Estimates for ideal, clean interfaces

{"formula": "R-3m B6P(10-11) on Pm-3m BaSnO3(110)", "xc": "ML-r²SCAN+rVV10", "ideal work of separation [J/m^2]": 2.83}